Estimates, from a fitted model

ML-estimated formation enthalpy [eV atom⁻¹]
Eu3TlO6: -2.8
FePb: 0.16
Al2Na [C2/m]: -0.03
Fe0.4Co0.6S0.89: -0.51
K6CdSiS6: -1.3
Cs2Mo3Se4: -0.9
CaSc2: -0.04
KDyI3Cl: -1.8
Sb0.47Au0.53: -0.03
CoCS3: -0.20
CaTm2: -0.02
NaBrO2F2: -1.1
Cu3AsS3: -0.26
VGe2O6: -2.1
Ca2AsRhO6: -2.3
CuTeSe4: -0.10
Zr6Ti5Li2O23: -3.5
PrBiO3: -2.5
AlAu2: -0.34
CsGa3Te2O6Br6: -1.4
SbPt2: -0.36
Co2Cr: 0.05
Ag2PdF6 [P42/mnm]: -1.3
Sn3P4 [Fd-3m]: -0.14
NiMn2Si: -0.37
S2O5 [Pnma]: -1.2
SmS3: -1.6
SrAg13: -0.06
Co2.03Al0.97O4: -2.1
Ba2Li3I4Cl3: -2.1
AgMoSN: -0.34
S7P4: -0.29